Machine-learning estimates for known or invented materials:

formula & space group & system & theory & remark & IP [eV] \\
\hline
monoclinic InRbCs$_2$O$_3$ & C2/m & (010) surface, from the bulk band edges & ML-HSE & - & 3.6 \\
tetragonal GaHg$_2$CuS$_4$ & I-4 & (100) surface, from the bulk band edges & ML-r²SCAN & - & 5.3 \\
triclinic Cr$_6$RbCsS$_{10}$ & P1 & (010) surface, from the bulk band edges & ML-HSE & - & 5.5 \\
monoclinic GaAg$_2$NaF$_6$ & P2$_1$/c & (11-2) surface, from the bulk band edges & ML-r²SCAN & - & 6.8 \\
monoclinic Rb$_4$Ge$_3$SiTe$_6$ & P2$_1$ & (001) surface, from the bulk band edges & ML-HSE & - & 4.3 \\
monoclinic AsS$_2$ & C2/m & (110) surface, from the bulk band edges & ML-HSE & - & 5.6 \\
TlVFeMoO8 & Pnma & (100) surface, from the bulk band edges & ML-HSE & - & 7.9 \\
monoclinic N$_2$H$_8$NbF$_7$ & P2$_1$/c & (101) surface, from the bulk band edges & ML-HSE & - & 10.0 \\
monoclinic Ni$_3$CuLa$_8$O$_{16}$ & C2/m & (110) surface, from the bulk band edges & ML-r²SCAN+U & - & 3.4 \\
monoclinic CeBa$_2$Li$_2$S$_5$ & C2/m & (001) surface, from the bulk band edges & ML-r²SCAN & - & 4.7 \\
Y3LiPdS7 & P63 & (10-10) surface, from the bulk band edges & ML-r²SCAN & - & 5.6 \\
cubic WCdBa$_2$O$_6$ & Fm-3m & (100) surface, from the bulk band edges & ML-r²SCAN & - & 4.5 \\
Ra4Sn3O10 & I4/mmm & (105) surface, from the bulk band edges & ML-r²SCAN & - & 4.9 \\
orthorhombic VBiSe$_4$ & Pbcn & (110) surface, from the bulk band edges & ML-r²SCAN & - & 5.6 \\
Na3Zn2AgC4O12 & R-3 & (0001) surface, from the bulk band edges & ML-HSE & - & 5.9 \\
orthorhombic Sb$_2$S$_3$ & Pnma & (100) surface, from the bulk band edges & ML-HSE & - & 5.8 \\
orthorhombic V$_2$Cd$_3$O$_8$ & Cmce & (001) surface, from the bulk band edges & ML-r²SCAN & - & 7.0 \\
ZnGeO3 & Amm2 & (231) surface, from the bulk band edges & ML-HSE & - & 8.4 \\
orthorhombic AlY$_3$Po$_6$ & Cmc2$_1$ & (110) surface, from the bulk band edges & ML-r²SCAN & - & 4.9 \\
monoclinic Ca$_2$CdS$_3$ & Cc & (010) surface, from the bulk band edges & ML-HSE & - & 6.2 \\
monoclinic Y$_2$Ba$_2$O$_5$ & C2/m & (31-1) surface, from the bulk band edges & ML-HSE & - & 4.8 \\
monoclinic NdSBr & P2$_1$/c & (100) surface, from the bulk band edges & ML-r²SCAN+rVV10 & 4f levels left out & 6.8 \\
monoclinic Sr$_2$Ta$_6$O$_{21}$Te$_2$ & C2/m & (001) surface, from the bulk band edges & ML-HSE & - & 6.9 \\
tetragonal SnRaK$_2$Te$_4$ & I-42m & (112) surface, from the bulk band edges & ML-HSE & - & 5.0 \\